Approximate values: calculated results with some random noise added.

The approximate r2SCAN functional places the migration barrier (in all three dimensions) for diffusion of Ti-site Mg via Ti vacancies in TiO$_{2}$ (P4$_{2}$/mnm, rutile, -6 charge state) (remark: 1 of the search's elastic bands or relaxations gave no result, which could hide a lower path; The guest and the vacancy have formal charges of one sign, so they may repel, and be kept together only by the definition) at about 1.6 eV.
The migration barrier (within the (1 1 1) plane) for C migration by the interstitial mechanism in CaF2 (Fm-3m, fluorite-type, charge -2, unpaired electrons: 2) (remark: In r2SCAN a form with the displaced host atom further from the guest, or the host further rearranged, lies up to 0.3 eV below the lowest compact form), according to approximate HSE06, is about 0.52 eV.
This section concerns Zn hopping between interstitial positions in Al$_{2}$O$_{3}$ (C2/m, θ-phase, neutral), whose migration barrier (along [0 1 0]) in approximate HSE06 is 0.6 eV.
According to approximate HSE06, the migration barrier (within the (0 0 1) plane) for Ru hopping between interstitial positions in YOF (R-3m, rhombohedral, +2 charge state) (remark: r2SCAN's barrier changed by +0.42 eV from the smaller supercell to the larger, so it may not be converged in the cell's size; In r2SCAN the search met a form with two or more host atoms on other elements' sites, 3.0 eV under the path's top; If the spin changes on the way, to 2 unpaired electrons, the barrier in r2SCAN could be as low as 4.18 eV; If the spin changes on the way, to 2 unpaired electrons, the barrier in HSE06 could be as low as 4.18 eV) equals about 4.54 eV.
